## In0.8125Al0.1875As0.625P0.375/AlAs0.5Sb0.5 on InP(001)
ML-HSE06 + spin-orbit coupling results
remark: this method failed a lab check
electron barrier from the first layer into the second: 0.6 eV

## Al$_{0.6875}$Ga$_{0.3125}$As$_{0.75}$Sb$_{0.25}$/Al$_{0.6875}$Ga$_{0.3125}$As interface on Ge(110)
ML-HSE06 + spin-orbit coupling results
remark: this method failed a lab check
electron barrier from the first layer into the second: 0.1 eV

## In$_{0.9375}$Ga$_{0.0625}$P/MgS$_{0.3125}$Se$_{0.4375}$Te$_{0.25}$ interface on GaSb(001)
ML-HSE06 + spin-orbit coupling results
remark: this method failed a lab check
electron barrier from the first layer into the second: 1.0 eV

## In$_{0.625}$Al$_{0.0625}$Ga$_{0.3125}$P/Al$_{0.75}$Ga$_{0.25}$As interface on GaAs(001)
ML-HSE06 + spin-orbit coupling results
remark: this method failed a lab check
electron barrier from the first layer into the second: 0.2 eV

## Ge/Si$_{0.71875}$Ge$_{0.28125}$ interface on GaAs$_{0.125}$P$_{0.875}$(110)
ML-HSE06 + spin-orbit coupling results
remark: this method failed a lab check
electron barrier from the first layer into the second: -0.1 eV

## InAs/Hg$_{0.5}$Cd$_{0.5}$S interface on InP(001)
ML-HSE06 + spin-orbit coupling results
remark: this method failed a lab check
electron barrier from the first layer into the second: -0.2 eV

## Al$_{0.3125}$Ga$_{0.6875}$Sb/InP$_{0.6875}$Sb$_{0.3125}$ interface on GaSb(110)
ML-HSE06 + spin-orbit coupling results
remark: this method failed a lab check
electron barrier from the first layer into the second: -0.8 eV

## Cd0.4375Mg0.5625S0.9375Se0.0625/Hg0.25Zn0.75Te on GaAs(001)
ML-HSE06 + spin-orbit coupling results
remark: this method failed a lab check
electron barrier from the first layer into the second: 0.2 eV

## AlAs$_{0.0625}$Sb$_{0.9375}$/In$_{0.3125}$Al$_{0.6875}$As$_{0.5}$Sb$_{0.5}$ interface on InP(001)
ML-HSE06 + spin-orbit coupling results
remark: this method failed a lab check
electron barrier from the first layer into the second: 0.1 eV

## In$_{0.3125}$Ga$_{0.6875}$As/Cd$_{0.875}$Mg$_{0.125}$S$_{0.3125}$Se$_{0.6875}$ interface on InP(001)
ML-HSE06 + spin-orbit coupling results
remark: this method failed a lab check
electron barrier from the first layer into the second: 0.1 eV

## In$_{0.125}$Al$_{0.1875}$Ga$_{0.6875}$N/AlN interface on Al$_{0.3125}$Ga$_{0.6875}$N(0001)
ML-HSE06 + spin-orbit coupling results
remark: this method failed a lab check
electron barrier from the first layer into the second: 1.6 eV

## In$_{0.1875}$Al$_{0.25}$Ga$_{0.5625}$As/In$_{0.875}$Ga$_{0.125}$As$_{0.3125}$P$_{0.6875}$ interface on GaAs(001)
ML-HSE06 + spin-orbit coupling results
remark: this method failed a lab check
electron barrier from the first layer into the second: -0.3 eV

## Si0.75Ge0.25/Si on Si0.5Ge0.5(110)
ML-HSE06 + spin-orbit coupling results
remark: this method failed a lab check
electron barrier from the first layer into the second: -0.2 eV

## In$_{0.5625}$Ga$_{0.4375}$As$_{0.25}$Sb$_{0.75}$/AlAs interface on AlSb(001)
ML-HSE06 + spin-orbit coupling results
remark: this method failed a lab check
electron barrier from the first layer into the second: 0.2 eV

## Zn$_{0.25}$Cd$_{0.75}$Te/Hg$_{0.4375}$Zn$_{0.5625}$Te interface on GaSb(001)
ML-HSE06 + spin-orbit coupling results
remark: this method failed a lab check
electron barrier from the first layer into the second: -0.3 eV

## In$_{0.125}$Ga$_{0.875}$Sb/InAs$_{0.9375}$Sb$_{0.0625}$ interface on In$_{0.5}$Ga$_{0.5}$Sb(001)
ML-HSE06 + spin-orbit coupling results
remark: this method failed a lab check
electron barrier from the first layer into the second: -0.7 eV

## In$_{0.5625}$Al$_{0.1875}$Ga$_{0.25}$As/AlSb interface on InP(110)
ML-HSE06 + spin-orbit coupling results
remark: this method failed a lab check
electron barrier from the first layer into the second: 0.6 eV

## In$_{0.875}$Ga$_{0.125}$As$_{0.5}$Sb$_{0.5}$/InAs$_{0.125}$P$_{0.875}$ interface on Al$_{0.25}$Ga$_{0.75}$Sb(001)
ML-HSE06 + spin-orbit coupling results
remark: this method failed a lab check
electron barrier from the first layer into the second: 0.1 eV

## GaAs0.6875P0.3125/AlAs0.6875Sb0.3125 on Al0.3125Ga0.6875Sb(110)
ML-HSE06 + spin-orbit coupling results
remark: this method failed a lab check
electron barrier from the first layer into the second: 0.9 eV

## Al$_{0.75}$Ga$_{0.25}$Sb/InAs$_{0.375}$P$_{0.625}$ interface on GaSb(001)
ML-HSE06 + spin-orbit coupling results
remark: this method failed a lab check
electron barrier from the first layer into the second: -1.1 eV

## AlAs/Al0.25Ga0.75P on GaAs(001)
ML-HSE06 + spin-orbit coupling results
remark: this method failed a lab check
electron barrier from the first layer into the second: -0.1 eV

## In$_{0.3125}$Ga$_{0.6875}$As$_{0.4375}$P$_{0.5625}$/GaAs$_{0.6875}$P$_{0.3125}$ interface on GaAs(001)
ML-HSE06 + spin-orbit coupling results
remark: this method failed a lab check
electron barrier from the first layer into the second: 0.1 eV

## In0.8125Al0.125Ga0.0625P/In0.5625Al0.4375As on In0.1875Ga0.8125P(001)
ML-HSE06 + spin-orbit coupling results
remark: this method failed a lab check
electron barrier from the first layer into the second: -0.1 eV

## Al$_{0.0625}$Ga$_{0.9375}$As$_{0.9375}$Sb$_{0.0625}$/AlAs interface on GaSb(001)
ML-HSE06 + spin-orbit coupling results
remark: this method failed a lab check
electron barrier from the first layer into the second: 0.5 eV